Approximate values: calculated results with some random noise added.

For a system consisting of the Ga-P pair (Ga_Ge–P_Ge) in diamond-cubic Ge (Fd-3m), the approximate hybrid DFT (HSE06) pairing energy (Fermi energy at mid-gap, positive if bound) is 0.74 eV.
The pairing energy (neutral defects, positive if bound) that approximate hybrid DFT (HSE06) assigns to B on Si's site next to P on Ge's site in zinc-blende SiGe (F-43m, an ordered alloy) (remark: B_Si–P_Ge(0) can rearrange into a lower defect; B_Si(-1) can rearrange into a lower defect) is about 1.56 eV.
For Si0.5Ge0.5 on Ge(001) with a substitutional Sb impurity (Ge or Si site) at the interface (sheet concentration of 1.55×10¹⁴ atoms/cm²) (remark: the alloy is an ordered stand-in), we find the approximate hybrid DFT (HSE06) interfacial segregation energy (Ge bulk reference) to be about -0.16 eV.
The predicted metastable (-2/-1) double acceptor level below the conduction band for the Al-H pair (Al_Hf–H_i) in monoclinic HfO2, using approximate hybrid DFT (HSE06), is 2.14 eV.
The approximate DFT (r2SCAN) prediction for the segregation energy from bulk GaP of the sodium interstitial defect at the interface formed by GaP on the (001) face of silicon (sheet concentration of 0.84×10¹⁴ atoms/cm²) is about -0.1 eV.
